# Values estimated by a neural network for possibly hypothetical materials

ML-DFT (r2SCAN) run on Cu₈Al₆MnScLa₄ (P4/mmm, #123) finished: sunlight absorbed by an opaque piece = 39 %
ML-DFT (r2SCAN) run on lithium zinc tin telluride Li₂ZnSnTe₄ (I-4, #82) finished: mean phonon frequency = 153 cm-1
ML-DFT (r2SCAN) run on Mg-Sc-Ni compound Mg₆ScNi (Pmmm, #47) finished: longitudinal sound speed = 5.7 km/s
ML-r2SCAN+U run on SiF3 (R-3c), (01-12) surface, from the bulk band edges finished: electron affinity = 2.7 eV
ML-r2SCAN + spin-orbit coupling run on copper tin telluride Cu₂Sn₃Te₄ (C2/m, #12) finished: r2SCAN gap with the coupling = 0.1 eV
ML-DFT (r2SCAN) run on Ba-Pd-Zn compound Ba₃PdZn (Cmcm, #63) finished: daylight through a 10 nm film = 48 %
ML-r2SCAN+rVV10 run on yttrium manganese niobium telluride Y₅MnNb₄Te₁₄ (I-42d, #122) finished: largest atomic moment = 4 μB
ML-r2SCAN+rVV10 shifted to the HSE06 gap run on barium lead sulfide BaPbS₂ (R-3m, #166) finished: birefringence at long wavelengths = 0.03